* IrPd₂Be(114) (space group P4/mmm): ML-r2SCAN surface energy 1.90 J m-2